Estimated by a model fitted to DFT

Si, C hopping between interstitial positions, q=+2
functional: ML-estimated HSE06 hybrid DFT
migration barrier: 0.83 eV

hexagonal BN, Zr_B-V_B complex
functional: ML-estimated HSE06 hybrid DFT
binding energy E_b (positive if bound) for Zr_B^0 + V_B^1- → (Zr_B-V_B)^1-: 4.4 eV

cubic Sc2O3, Cu_Sc-Ga_O complex
functional: ML-predicted HSE06 hybrid DFT
remark: shallow levels aren't counted
E_c − ε(3+/1+): 3.27 eV

HfO2 [Pca21], In on Hf's site next to La on Hf's site
functional: ML-predicted HSE06 hybrid DFT
binding energy E_b (positive if bound) for In_Hf^1+ + La_Hf^1+ → (In_Hf-La_Hf)^2+: 0.75 eV